At the ML-r2SCAN+rVV10 level, Ca2In3Bi3 (Pmmm) shows a modulus of elasticity in shear of 13.2 GPa. According to ML-r2SCAN+U, B3Fe2N7 (Cmc21) has a modulus of elasticity in shear of 158 GPa. At the ML-r2SCAN+rVV10 level, O2PbSnBi6 (R3m) shows a modulus of elasticity in shear of 14.9 GPa. At the ML-r²SCAN level, Ni7Ba2F18 (P-1) shows a modulus of elasticity in shear of 37.5 GPa.